Estimates, from a fitted model

Columns: ML-estimated thermal conductivity λ [W/(m K)]; ML-estimated bulk modulus K [gigapascals]; ML-estimated Debye temperature θ_D [K]
AgPS₂, 0.72, 30.7, 203
Sr3N2, 2.41, 61, 292
TiGeTe₃, 1.26, 34.1, 192
praseodymium cobalt selenide Pr₅Co₂Se₁₂, 1.27, 65, 239
trifluoramine, 2.02, 3.77, 139
Ge₂Ru [Fddd], 6.5, 172, 441
lithium yttrium thulium fluoride Li₂YTmF₈ [I4₁/a], 4.11, 82, 400
RbPH₄O₅, 0.94, 24.3, 305
Ta3Fe0.81Pt0.09S6, 3.15, 90, 300
MnGeSe₃, 2.78, 37.6, 203
FeMg₂SbO₆, 7.2, 183, 638
CCaS₃, 1.62, 36.5, 304
lithium silver fluoride LiAg₃F₄, 1.10, 60, 198
mercury strontium telluride Hg₀.₈₆Sr₀.₁₄Te, 0.433, 39.5, 133
gadolinium nickel antimonide Gd₃Ni₃Sb₄, 2.47, 91, 275
sodium hafnium aluminum sulfide Na₂HfAl₆S, 12.8, 63, 364